Output of a DFT surrogate for real and hypothetical materials (not simulated directly):

According to ML-DFT-r2SCAN, HfLu on amorphous HfO2 with 2 O/nm² between them (remark: a learned potential made the glass) has a unrelaxed work of separation of 4.1 J/m².
At the ML-DFT-r2SCAN level, crystalline TaTc deposited on a-SiO$_{2}$ (remark: a learned potential made the glass) shows a unrelaxed work of separation of 2.1 J/m².